film of hexagonal BN (0001) on orthorhombic MgB7 (011)
functional: ML-r2SCAN+rVV10 with HSE06 band edges
valence band offset E_v(BN) − E_v(MgB7): -1.41 eV

film of chalcopyrite MgGeP2 (101) on hexagonal WSe2 (0001)
functional: ML-r2SCAN+rVV10 with HSE06 band edges
valence band offset E_v(MgGeP2) − E_v(WSe2): 0.14 eV

film of tetragonal SnO2 (101) on rhombohedral RbHoS2 (0001)
functional: ML-r2SCAN+rVV10 with HSE06 band edges
remark: 4f levels left out
valence band offset E_v(SnO2) − E_v(RbHoS2): -2.74 eV

film of tetragonal CuGaS2 (110) on rhombohedral NaInSe2 (10-14)
functional: ML-r2SCAN+rVV10 with HSE06 band edges
valence band offset E_v(CuGaS2) − E_v(NaInSe2): 0.82 eV

film of orthorhombic AlInN2 (100) [wurtzite (11-20)] on tetragonal BaWO4 (001)
functional: ML-r2SCAN+rVV10 with HSE06 band edges
valence band offset E_v(AlInN2) − E_v(BaWO4): 2.52 eV

film of rhombohedral LaAlO3 (0001) on tetragonal CdSiAs2 (110)
functional: ML-r2SCAN+rVV10 with HSE06 band edges
valence band offset E_v(LaAlO3) − E_v(CdSiAs2): -3.62 eV

film of β-PbF2 (111) on rhombohedral CaCN2 (01-12)
functional: ML-r2SCAN+rVV10 with HSE06 band edges
valence band offset E_v(PbF2) − E_v(CaCN2): -1.91 eV

film of rhombohedral CuGaO2 (01-12) on cubic HfO2 (110), lattice match 2
functional: ML-r2SCAN+rVV10 with HSE06 band edges
valence band offset E_v(CuGaO2) − E_v(HfO2): 1.78 eV